Machine-learning estimates, not calculations

* monoclinic HfO2, La_Hf substitution paired with substitutional Te on the O sublattice: estimated HSE06 (remark: shallow levels aren't counted) transition level above valence band (+3/+1) 1.53 eV
* 3C-SiC, Mn_C-V_C pair in the +1 charge state: ML-HSE06 activation energy for migration 5.77 eV